Estimates for ideal, clean interfaces

hexagonal YSi2 (11-20)/Ca2GeO4 (101) stack / surrogate r²SCAN+rVV10 (remark: this method failed a lab check: work of separation) / work of interfacial separation 1.16 J m-2
Lu (0001)/LaYO3 (100) stack / surrogate r²SCAN+rVV10 (remark: this method failed a lab check: work of separation) / work of interfacial separation 2.17 J m-2
Y2C (0001)/Er (10-11) stack / surrogate r²SCAN+rVV10 / work of interfacial separation 2.02 J m-2
TiN (100)/In2Ge2O7 (010) stack / surrogate r²SCAN+rVV10 (remark: this method failed a lab check: work of separation) / work of interfacial separation 1.38 J m-2
KO (010)/Cu2SnS3 (010) stack / surrogate r²SCAN+rVV10 / work of interfacial separation 0.69 J m-2
HoTl (100)/RbN3 (100) stack / surrogate r²SCAN+rVV10 (remark: this method failed a lab check: work of separation) / work of interfacial separation 1.18 J m-2
Fm-3m VN(100) on Fm-3m SrS(100) / surrogate r²SCAN+rVV10 (remark: this method failed a lab check: work of separation) / work of interfacial separation 0.67 J m-2
NiGe (011)/cubic La (111) stack / surrogate r²SCAN+rVV10 / work of interfacial separation 3 J m-2
Pm-3m LaPd3(111) on Cmcm Hf3AlN(001) / surrogate r²SCAN+rVV10 / work of interfacial separation 2.89 J m-2
PtS (001)/CsCuO (100) stack / surrogate r²SCAN+rVV10 / work of interfacial separation 0.68 J m-2
Ni3Se2 (01-12)/polar orthorhombic ZrO2 (110) stack / surrogate r²SCAN+rVV10 (remark: this method failed a lab check: work of separation) / work of interfacial separation 0.49 J m-2
BaAu2P4 (001)/CaCN2 (01-12) stack / surrogate r²SCAN+rVV10 / work of interfacial separation 0.56 J m-2
Fd-3m NdPt2(110) on P213 CoSi(110) / surrogate r²SCAN+rVV10 / work of interfacial separation 3.16 J m-2
I41/amd Sn(110) on I4/mmm CaO2(001) / surrogate r²SCAN+rVV10 (remark: this method failed a lab check: work of separation) / work of interfacial separation 1.36 J m-2
C2/c SrAl4O7(001) on R-3m RbTbSe2(10-14) / surrogate r²SCAN+rVV10 / work of interfacial separation 0.8 J m-2
LiTl (110)/BaBiO3 (111) stack / surrogate r²SCAN+rVV10 (remark: this method failed a lab check: work of separation) / work of interfacial separation 1.9 J m-2